1. amorphous Ta77Cu19Hf4 oxide: ML-r2SCAN+rVV10 (remark: a learned potential made the glass) Young's modulus (Y) 93 GPa
2. ReTi/zirconia interface, with 7 interfacial O atoms per nm²: ML-r2SCAN meta-GGA (remark: a learned potential made the glass) work of adhesion Wad for rigid separation 3.90 J m⁻²
3. single-layer hafnium diselenide supported on niobium disulfide: ML-r2SCAN+rVV10 with HSE06 band edges (remark: this method failed a lab check) n-type barrier height 1.19 eV
4. Sc3AsTe3 in P-3: ML-r2SCAN+rVV10 shear modulus μ 34.6 GPa
5. CeThIn2Ga3NO10 in P-1: ML-r2SCAN meta-GGA shear modulus μ 66 GPa
6. Ce7VCu15Si7Pd6 in R-3m, no. 166: ML-r2SCAN+rVV10 average linear thermal expansion coefficient at 300 K 12.3 ×10⁻⁶ K⁻¹
7. dinickel boride (112) (CuAl2 structure) covered by cadmium(0001): ML-r2SCAN+rVV10 (remark: this method failed a lab check) reversible work per unit area to separate the interface into two free surfaces 2.32 J m⁻²
8. Sc3Ga2B2N7 in Pbcn, no. 60: ML-r2SCAN+rVV10 mean κ_lat at 300 K with no phonon–isotope scattering (r2SCAN phonon BTE) 9.3 W m⁻¹ K⁻¹
9. Y2HfTa2Ge4 in P2_1/c, no. 14: ML-r2SCAN meta-GGA shear modulus μ 85 GPa
10. Hf7Sc7Ge8Bi7Se42S2 in P-1, no. 2: ML-HSE06 hybrid DFT estimated bandgap 1.17 eV
11. IrSn2/zinc selenide (001) interface: ML-r2SCAN with HSE06 band edges (remark: this method failed a lab check) n-type barrier height 1.16 eV
12. lead titanate/silver tantalate heterojunction (substrate: BaSn0.5Ti0.5O3(001)): an ML model of a dielectric-dependent hybrid + SOC (remark: this method failed a lab check) valence band discontinuity ΔEv (positive if higher in PbTiO3) 0.49 eV